Compound; Functional; Remark; Estimated optical band gap (Tauc) [eV]
amorphous Se-Sb-Ge-S (24 at.% Sb, 12 at.% Ge and 5 at.% S, balance Se); ML-r2SCAN with HSE06's shift; "a learned potential made the glass; this method failed a lab check"; 1.63